Estimated by a model fitted to DFT

α-SnO (P4/nmm), Si on Sn's site next to Ta on Sn's site
functional: estimated HSE06
binding energy (positive if they attract) (Si_Sn(0) + Ta_Sn(+1) → Si_Sn–Ta_Sn(+1)): 0.08 eV

silicon-I, Co interstitial adjacent to a Bi substitutional
functional: estimated HSE06
binding energy (positive if they attract) (Bi_Si(+1) + Co_i(0) → Bi_Si–Co_i(+1)): -0.03 eV

C (Fd-3m), Cl on C's site next to Sn on C's site
functional: surrogate HSE06
binding energy (positive if they attract) (Cl_C(+3) + Sn_C(0) → Cl_C–Sn_C(+3)): 0.03 eV

monoclinic HfO2 (P21/c), Nb on Hf's site next to interstitial Mn
functional: estimated HSE06
binding energy (positive if they attract) (between neutral defects): 0.45 eV

A-type lanthana, F interstitial adjacent to substitutional Ca on the La site
functional: surrogate HSE06
binding energy (positive if they attract) (Ca_La(-1) + F_i(-1) → Ca_La–F_i(-2)): 0.12 eV

indium(III) oxide (Ia-3), Pt_{i} migration, bixbyite, q = 0
functional: estimated HSE06
migration barrier: 1.4 eV

IGZO (P2/m), substitutional Ta on the In site adjacent to substitutional Ba on the In site, ordered mixed crystal
functional: ML-predicted HSE06
binding energy (positive if they attract) (Ba_In(0) + Ta_In(+2) → Ba_In–Ta_In(+2)): 0.31 eV

silicon dioxide (P3221), As_{i} migration, α-quartz, q = +3
functional: ML-r2SCAN
migration barrier: 0.55 eV

zinc-blende CdTe (F-43m), Ge on Cd's site next to interstitial K
functional: estimated HSE06
binding energy (positive if they attract) (Ge_Cd(0) + K_i(+1) → Ge_Cd–K_i(+1)): 0.26 eV

monoclinic zirconium dioxide (P21/c), substitutional Ti on the Zr site adjacent to substitutional Re on the Zr site
functional: ML-HSE06
binding energy (positive if they attract) (Re_Zr(0) + Ti_Zr(0) → Re_Zr–Ti_Zr(0)): 0.26 eV

4H-silicon carbide, Na interstitial adjacent to substitutional P on the Si site
functional: ML-estimated HSE06
remark: shallow levels aren't counted
transition level above valence band (+2/0): 2.74 eV

cubic zinc telluride, Te vacancy adjacent to a Te vacancy
functional: ML-estimated HSE06
binding energy (positive if they attract) (between neutral defects): 0.41 eV

zinc-blende GaSb (F-43m), Mg on Ga's site next to W on Ga's site
functional: ML-estimated HSE06
remark: shallow levels aren't counted
transition level above valence band (0/-1): 0.71 eV

cubic Y2O3 (Ia-3), N on O's site next to interstitial Co
functional: ML-estimated HSE06
binding energy (positive if they attract) (N_O(-1) + Co_i(-1) → N_O–Co_i(-2)): 0.1 eV

ordered Hf0.5Zr0.5O2 (Pc), substitutional F on the O site adjacent to substitutional Ca on the Hf site, ordered mixed crystal
functional: ML-predicted HSE06
remark: shallow levels aren't counted
transition level below conduction band (+1/-1): 4.58 eV

2H-tungsten disulphide, substitutional Si on the W site adjacent to substitutional Ge on the W site
functional: ML-estimated HSE06
binding energy (positive if they attract) (Ge_W(-2) + Si_W(-1) → Ge_W–Si_W(-3)): -0.66 eV